- amorphous B63N37 (3.021 g/cc): ML-r2SCAN+rVV10 (remark: a learned potential made the glass) Young's modulus 542 GPa
- Tl2GeTeO6 in R3: ML-HSE06 estimated energy gap 3.2 eV